Crystal  Method  Remark  Work of separation [J/m²]
CuPd(110) on Ta2O5(111) (B-type pentoxide structure)  ML-r²SCAN+rVV10  this method failed a lab check  1.1
Mo<sub>2</sub>B (101)/Sc (0001) interface  ML-r²SCAN+rVV10  this method failed a lab check  4.2
Mo-terminated Mo<sub>3</sub>Si (110)/Ir (111) interface  ML-r²SCAN+rVV10  this method failed a lab check  5.3
Si-terminated Mo<sub>5</sub>Si<sub>3</sub> (110)/Cu<sub>3</sub>Au (111) interface  ML-r²SCAN+rVV10  this method failed a lab check  2.8